Estimates, from a fitted model

Product: IrO3
ML-estimated Debye temperature: 405 K
Product: B14NiS2Sm2Te2
ML-estimated Debye temperature: 496 K
Product: IrPrSn
ML-estimated Debye temperature: 251 K
Product: La2Ni5Si4
ML-estimated Debye temperature: 409 K
Product: tetragonal Pd3Pt2 (P4/mmm)
ML-estimated Debye temperature: 220 K
Product: cubic GeZr3 (Pm-3n)
ML-estimated Debye temperature: 278 K
Product: MoO5W
ML-estimated Debye temperature: 319 K
Product: Al0.21Ga0.79PO4
ML-estimated Debye temperature: 406 K
Product: As12HoRu4
ML-estimated Debye temperature: 390 K
Product: H0.9Ni0.1
ML-estimated Debye temperature: 654 K
Product: Rh0.98Pt0.1Ge
ML-estimated Debye temperature: 422 K
Product: Re0.92Mo0.08
ML-estimated Debye temperature: 426 K